Pt (111) contact to single-layer TiS3 by ML-r2SCAN+rVV10 → unrelaxed W_sep 1.56 J m-2
Fe (110) contact to single-layer ZrNCl by ML-r2SCAN+rVV10 → unrelaxed W_sep 0.44 J m-2